Estimates, from a fitted model

For each compound: ML-estimated band gap energy [eV]; ML-estimated maximum zone-centre phonon frequency [cm⁻¹]; ML-estimated Debye temperature [K]; ML-estimated atomic volume [Å³ per atom]
Ga1 Na5 Se4 [#11]: 2.84 274 222 25
AlGe3H9: 4.70 2299 243 13.9
Nd2 Ni1 O6 P1: 3.54 887 463 11.6
N4 O7 Sn1: 3.55 1671 231 14.1
Cd<sub>0.3</sub>Zn<sub>0.7</sub>Se: 2.29 224 238 24
Ba3Ag2(GeS4)2: 2.72 405 238 25
TlSbSeS: 1.28 272 146 27
Ga1 P2: 1.30 443 412 18.9
Br1 Sb1 Te1: 1.35 189 148 32
Ba<sub>2</sub>Bi<sub>0.97</sub>Sb<sub>0.03</sub>AsSe<sub>5</sub>: 1.21 242 190 30
La<sub>2</sub>Ge<sub>2</sub>Se<sub>6.72</sub>S<sub>0.28</sub>: 1.70 332 212 27
Li2 P2 Rh2 Se11 Zn2: 1.54 474 223 22
Ba4 Mn1 S11 Sb2 Tm2: 1.57 362 243 26
LiIn<sub>0.33</sub>Ga<sub>0.67</sub>Te<sub>2</sub>: 1.82 350 186 30
Li2 O6 Pb1 Te1: 2.90 727 406 11.4
Ta0.03Ca1.97Si: 1.34 278 352 28
Bi2 Fe1 Mo1 O6: 1.07 690 297 13.2
Ga2 Ge1 Hf1 S6: 2.10 414 252 22
Cl8 Cs3 K1 Sn2: 3.21 201 153 35
O4 Si1 Ti1: 4.21 1041 727 10.8
K2Li2Sb2O9: 3.76 790 352 14.0
Zn<sub>0.01</sub>Ga<sub>0.98</sub>P<sub>0.99</sub>S<sub>0.02</sub>: 2.26 381 433 20
K<sub>2</sub>Ba<sub>3</sub>C<sub>2.94</sub>V<sub>0.06</sub>O<sub>9</sub>F<sub>2</sub>: 4.48 1561 312 15.8
ZrTe2I12: 1.46 210 107 43
CuAl0.1In0.9Te2: 1.07 258 197 29
Ba1 La2 O5 Pd1: 2.63 667 339 15.5
Cu1 Sb1 Se3 Tl1: 0.93 226 156 26
Pb<sub>0.26</sub>Sn<sub>0.74</sub>Se: 0.39 86.2 195 27
Fe1 Ho1 S3 [#62]: 0.77 363 308 19.0
Lu<sub>0.82</sub>Dy<sub>0.18</sub>VS<sub>4</sub>: 1.52 473 252 22
K2ZnSi3Te8: 1.68 438 152 33
GeV<sub>0.8</sub>Nb<sub>3.2</sub>S<sub>8</sub>: 0.16 470 360 18.7